Estimated by a model fitted to DFT

Bi4Se3(0001)/LaPd3(111) interface; ML-estimated r2SCAN+rVV10; ideal work of separation 1.39 J m⁻²
P-6m2 MoC(10-11) on Fm-3m Ir(100); ML-estimated r2SCAN+rVV10; ideal work of separation 5.54 J m⁻²
Pm-3n W(110) on Pmmn TaNi3(010); ML-estimated r2SCAN+rVV10; ideal work of separation 5.38 J m⁻²
Zr3Te(110)/RbF(100) interface; ML-estimated r2SCAN+rVV10 (remark: this method failed a lab check: work of separation); ideal work of separation 0.78 J m⁻²
Pt3Ge(211)/Zn(10-10) interface; ML-estimated r2SCAN+rVV10; ideal work of separation 2.68 J m⁻²
CaAg(111)/NbSi2(10-11) interface; ML-estimated r2SCAN+rVV10; ideal work of separation 2.01 J m⁻²
AlB2-type YSi2(10-10)/HfSe3(001) interface; ML-estimated r2SCAN+rVV10 (remark: this method failed a lab check: work of separation); ideal work of separation 0.42 J m⁻²
Na2Te(111)/Sn2S3(001) interface; ML-estimated r2SCAN+rVV10; ideal work of separation 0.3 J m⁻²
P42/mnm RuO2(101) on I-42d AgInS2(101); ML-estimated r2SCAN+rVV10 (remark: this method failed a lab check: work of separation); ideal work of separation 0.9 J m⁻²
Al(100)/ThRh3(100) interface; ML-estimated r2SCAN+rVV10; ideal work of separation 6.36 J m⁻²
SiTe2(0001)/Ag(111) interface; ML-estimated r2SCAN+rVV10; ideal work of separation 1.19 J m⁻²
Pm-3m SrMg(110) on Fm-3m ScB12(110); ML-estimated r2SCAN+rVV10; ideal work of separation 2.72 J m⁻²
KLaTe2(10-14)/Ag2O(100) interface; ML-estimated r2SCAN+rVV10; ideal work of separation 1.66 J m⁻²
Ni2B(110)/Bi2Ru2O7(111) interface; ML-estimated r2SCAN+rVV10; ideal work of separation 2.61 J m⁻²
I41md NbP(001) on Fddd Sc2Te3(001); ML-estimated r2SCAN+rVV10 (remark: this method failed a lab check: work of separation); ideal work of separation 1.86 J m⁻²
P212121 Ag2GeO3(001) on P63/m PrBr3(11-20); ML-estimated r2SCAN+rVV10; ideal work of separation 0.7 J m⁻²
Fm-3m GdSb(100) on Pm-3m TbHg(111); ML-estimated r2SCAN+rVV10; ideal work of separation 1.88 J m⁻²
Ir(111)/IrO2(101) (rutile type) stack; ML-estimated r2SCAN+rVV10 (remark: this method has passed no lab check, and failed one on pairs that react); ideal work of separation 2.78 J m⁻²
NiAl(110)/VIr3(110) interface; ML-estimated r2SCAN+rVV10; ideal work of separation 4.25 J m⁻²
Re(0001)/SrSi6N8(100) interface; ML-estimated r2SCAN+rVV10 (remark: this method failed a lab check: work of separation); ideal work of separation 2.73 J m⁻²
ZnSnP2(100)/SrO(100) interface; ML-estimated r2SCAN+rVV10; ideal work of separation 0.31 J m⁻²
V3B4(001)/InP(100) interface; ML-estimated r2SCAN+rVV10 (remark: this method failed a lab check: work of separation); ideal work of separation 3.44 J m⁻²
ScNi2(111)/In(101) interface; ML-estimated r2SCAN+rVV10; ideal work of separation 2.67 J m⁻²
Fe(110)/Mn2Au(001) interface; ML-estimated r2SCAN+rVV10; ideal work of separation 4.13 J m⁻²
IrGe(001)/YTaO4(001) interface; ML-estimated r2SCAN+rVV10 (remark: this method failed a lab check: work of separation); ideal work of separation 0.99 J m⁻²
SnSe(100) (Pnma)/RbHgF3(110) interface; ML-estimated r2SCAN+rVV10; ideal work of separation 0.6 J m⁻²
P42/mnm CrO2(110) on Pnma Ca2Si(011); ML-estimated r2SCAN+rVV10 (remark: this method failed a lab check: work of separation); ideal work of separation 2.8 J m⁻²
Fd-3m TiW(110) [bcc (110)] on P2/c InNbO4(110); ML-estimated r2SCAN+rVV10 (remark: this method failed a lab check: work of separation); ideal work of separation 2.94 J m⁻²
Pt(111) on B-ended Mo2B(001) (CuAl2 structure); ML-estimated r2SCAN+rVV10 (remark: this method has passed no lab check, and failed one on pairs that react); ideal work of separation 4.65 J m⁻²
Sr2Ru3O10(100)/NdCd(110) interface; ML-estimated r2SCAN+rVV10; ideal work of separation 3.92 J m⁻²
I4/mmm K2HgO2(110) on R3m InSe(0001); ML-estimated r2SCAN+rVV10; ideal work of separation 0.26 J m⁻²
TiSi(001)/hexagonal Co(0001) interface; ML-estimated r2SCAN+rVV10; ideal work of separation 3.69 J m⁻²